Compound & Symmetry & System & Functional & Remark & Result \\
\hline
ordered ZnTe$_{0.5}$Se$_{0.5}$ & Cm, no. 8 & Te$_\text{Zn}$ center & ML-HSE06 hybrid DFT & further charges may be stable & acceptor ionization energy (-/0) 1.42 eV \\
C$_{15}$H$_{13}$N$_{5}$O$_{2}$ & Pc, no. 7 & - & ML-HSE06+D3 & - & estimated VBM–CBM gap 3.23 eV \\